Estimated by a model fitted to DFT

We ran surrogate HSE06 on one O atom in place of a host Si atom and the Na interstitial side by side in silicon (remark: shallow levels aren't counted) and found that its energy of the 0/-1 transition below the conduction band bottom is 0.11 eV.